# Neural-network predictions for known or invented materials (not first-principles results)

Calculations on the (001) facet of monoclinic Ag2Cs4Te3 [#6] with ML-r²SCAN+rVV10 yield an ionization energy of 2.65 eV.
With ML-r2SCAN, we obtain for the (01-12) facet of rhombohedral IrRbF6 [#166] an ionization energy of 7.13 eV.